Task: estimate the ML-r2SCAN shifted to the HSE06 gap result for ScTiTaO6 (P21/c).
Answer: predicted absorption onset energy minus bandgap 0.134 eV

Q: What does ML-DFT-r2SCAN give for Ge2Pd6Si (P-62m)?
A: The RMS Fermi velocity is 7.76 ×10⁵ m/s.

Q: What does ML-r2SCAN+rVV10 give for I4/mmm Ba4As2O(001) on I4/mmm HfH2(101)?
A: The shortest film–substrate distance is 2.57 Å.

Q: What does ML-r2SCAN+rVV10 shifted to the HSE06 gap give for Nd3PaS8Tl3 (R-3m)?
A: The birefringence at a wavelength of 589 nm is 0.086.

Q: What does ML-DFT-r2SCAN give for AgAl2LiSe4 (I-4)?
A: The average longitudinal optical (LO) phonon energy is 38.4 meV.

Task: estimate the ML-r2SCAN+rVV10 result for Ar(100) covered by CaZnF4(001).
Answer: interface dipole potential 0.12 eV

Task: estimate the ML-DFT-r2SCAN result for CoNi2Ta (I4/mmm).
Answer: saturation magnetization 0.015 T

Task: estimate the ML-DFT-r2SCAN result for La4MoSiTl (Cmcm).
Answer: interband ε2 at 1.5 eV 24.1

Task: estimate the ML-DFT-r2SCAN result for Al4Cu4Sc (P-1).
Answer: plasmonic quality factor −ε1/ε2 at 633 nm 0.10

Task: estimate the ML-DFT-r2SCAN result for Ga3Au4Ge (R-3m).
Answer: ΔHf (incl. SOC) -0.03 eV per atom

Task: estimate the ML-DFT-r2SCAN result for Al12Au2Be6Ho4Ru3 (R3m).
Answer: V/N 15.3 Å³ per atom

Task: estimate the ML-r2SCAN+U result for CuCo2O4 (Cmce) (at 300 K).
Answer: median velocity of the phonons responsible for heat conduction 3.93 km s⁻¹